Estimates for ideal, clean interfaces

P63mc Ru7B3(0001) on Pnma ThS2(001) by ML-predicted r²SCAN+rVV10 (remark: this method failed a lab check: work of separation) -> work of separation (WoS) 2.55 J m⁻²
hexagonal Co(10-11)/A15 Nb3Au(110) by ML-predicted r²SCAN+rVV10 -> work of separation (WoS) 4.75 J m⁻²
cubic Nb3Pt(111)/trigonal SrZn2As2(0001) by ML-predicted r²SCAN+rVV10 (remark: this method failed a lab check: work of separation) -> work of separation (WoS) 2.86 J m⁻²
monoclinic Y2Si2O7(010)/γ-AgI(110) by ML-predicted r²SCAN+rVV10 -> work of separation (WoS) 0.77 J m⁻²
CsCl-type NdCd(111)/tetragonal Mo5Si3(101) by ML-predicted r²SCAN+rVV10 -> work of separation (WoS) 3.08 J m⁻²
δ-NbN(100)/orthorhombic SrSn(111) by ML-predicted r²SCAN+rVV10 -> work of separation (WoS) 1.05 J m⁻²
rhombohedral Ge4As2Te7(0001)/orthorhombic Ba2ZnSb2(010) by ML-predicted r²SCAN+rVV10 -> work of separation (WoS) 0.52 J m⁻²
hexagonal C(0001)/orthorhombic LaGaO3(110) by ML-predicted r²SCAN+rVV10 (remark: this method failed a lab check: work of separation) -> work of separation (WoS) 0.35 J m⁻²